Rough figures, taken from calculations and perturbed at random

Calculations on P(Si) diffusing via V(Si) [+1] in SiC (F-43m) (3C) with approximate HSE06 (remark: In r2SCAN the search met a form with two or more host atoms on other elements' sites, 3.4 eV under the path's top; The program warned of excitonic_instability at the lowest form or on the highest hop, so an electronic state may not be the lowest; At the highest saddle the closed shell isn't the lowest electronic state; If the spin changes on the way, to 2 unpaired electrons, the barrier in r2SCAN could be as low as 5.68 eV; If the spin changes on the way, to 2 unpaired electrons, the barrier in HSE06 could be as low as 6.40 eV) yield a migration barrier (in all three dimensions) of 6.69 eV.

With approximate r2SCAN, we obtain for Sc_Al–V_Al pair in charge state -3 in AlN (P63mc) (wurtzite) a hopping barrier for long-range diffusion (within the (0 0 1) plane) of 1.97 eV.

Calculations on substitutional N on the O sublattice diffusing with a O vacancy carrying total charge +1 in BeO (wurtzite) with approximate r2SCAN yield a migration barrier (within the (0 0 1) plane) of 2.53 eV.

Calculations on migration of interstitial Au in ZnSe (F-43m) (zinc-blende, charge +1) with approximate HSE06 yield a migration energy (in all three dimensions) of 0.38 eV.

Calculations on S_int with charge +2 in α-Al2O3 with approximate HSE06 yield a diffusion barrier (in all three dimensions) of 2.42 eV.

Calculations on the interstitial In atom, q = +1 in AlAs (zinc-blende) with approximate r2SCAN yield a migration barrier (in all three dimensions) of 0.66 eV.

Calculations on the +2 state of Ta in interstitial configuration in SnO (tetragonal, unpaired electrons: 1) with approximate HSE06 (remark: r2SCAN's barrier changed by +0.33 eV from the smaller supercell to the larger, so it may not be converged in the cell's size; In r2SCAN a form with the displaced host atom further from the guest, or the host further rearranged, lies up to 0.5 eV below the lowest compact form) yield a migration barrier (within the (0 0 1) plane) of 1.8 eV.

Calculations on K interstitial in the +1 charge state in Sc2O3 (Ia-3) (bixbyite) with approximate r2SCAN yield a migration barrier (in all three dimensions) of 2.18 eV.